Compound & Space group & Case & Functional & Isotopically pure lattice thermal conductivity [W/(m K)] \\
\hline
K3Yb3Mo2O12 & P-1 & at 300 K & ML-r²SCAN & 1.94 \\
Na4Li5(DyO3)3 & C2/c & at 300 K & ML-r²SCAN & 2.57 \\
NiSr$_{5}$O$_{6}$ & C2/m & at a temperature of 300 K & ML-r2SCAN+U & 2.57 \\
SrLiN & P4$_{2}$/mmc & at a temperature of 300 K & ML-r²SCAN & 13.4 \\